Learned estimates of DFT results for materials that may not exist (not calculations)

According to ML-r²SCAN+rVV10, CsRbPbSi in I4_1/a has an incompressibility of 14 GPa.
According to ML-r²SCAN+rVV10, niobium pentoxide in Cmmm has an incompressibility of 175 GPa.
According to ML-PBEsol, AgPdAuO4 in P2/m has an incompressibility of 84 GPa.
At the ML-r²SCAN+rVV10 level, Ba3B2Te6 in C2/c shows an incompressibility of 26 GPa.
According to ML-r2SCAN, BiNiIn4 in Cmcm has an incompressibility of 60 GPa.
At the ML-r2SCAN level, Ga12AgZn3 in P4/mmm shows an incompressibility of 64 GPa.
At the ML-r2SCAN level, Co6Ni2B in P4/mmm shows an incompressibility of 208 GPa.
According to ML-r2SCAN, Mg3Au4In in R-3m has an incompressibility of 94 GPa.